Formula & Space group & System & Method & Ionization potential [eV] \\
\hline
monoclinic ThSn$_{2}$O$_{6}$(111) slab & C2/c & from the bulk band edges & ML-DFT-HSE06 & 8.0 \\
rhombohedral Sr$_{3}$Ga$_{2}$O$_{6}$(0001) slab & R-3m & from the bulk band edges & ML-r2SCAN+U & 4.6 \\
monoclinic Ag$_{2}$GeTe$_{3}$(010) slab & Cc & from the bulk band edges & ML-DFT-r2SCAN & 5.0 \\
orthorhombic ZnAu$_{2}$(SO$_{4}$)$_{4}$(311) slab & Fdd2 & from the bulk band edges & ML-DFT-HSE06 & 9.9 \\
LaBiO2I2 & P4mm & (112) surface, from the bulk band edges & ML-r2SCAN+U & 5.9 \\
triclinic TiP$_{3}$N$_{6}$(12-1) slab & P-1 & from the bulk band edges & ML-DFT-HSE06 & 6.3 \\
Ni2SiO4 & Pnma & (100) surface, from the bulk band edges & ML-DFT-r2SCAN & 5.5 \\
tetragonal Ba$_{5}$Zr$_{4}$S$_{13}$(110) slab & I4/mmm & from the bulk band edges & ML-r2SCAN+rVV10 & 5.6 \\